Machine-learning estimates, not calculations

formula  space group  case  functional  result
4H-SiC  P63mc  Cl on C's site next to Cl on C's site  ML-estimated HSE  binding energy (positive if they attract) (between neutral defects) 1.17 eV
alpha-quartz silica  P3_221, no. 154  complex of Nb at the Si position and K in an interstitial position  estimated HSE  binding energy (positive if they attract) (Fermi level at the conduction band's bottom) -0.23 eV
α-aluminum oxide  -  complex of Li at the Al position and Cr in an interstitial position  estimated HSE  binding energy (positive if they attract) (Li_Al(-1) + Cr_i(+3) → Li_Al–Cr_i(+2)) 2.71 eV
monoclinic hafnia  P2_1/c, no. 14  complex of Lu at the Hf position and Mg at the Hf position  ML-predicted HSE  binding energy (positive if they attract) (Lu_Hf(0) + Mg_Hf(+1) → Lu_Hf–Mg_Hf(+1)) 0.76 eV
silicon-I  -  complex of a vacancy and C in an interstitial position  estimated HSE  binding energy (positive if they attract) (v_Si(-1) + C_i(0) → v_Si–C_i(-1)) 3 eV